At the ML-r2SCAN+rVV10 with HSE06 band edges level, the ZnCN₂(110) [I4̄2d]/Pr₂O₂Se(0001) [P3̄m1] heterointerface (remark: 4f levels left out) shows a VBO (film relative to the substrate) of -1.41 eV.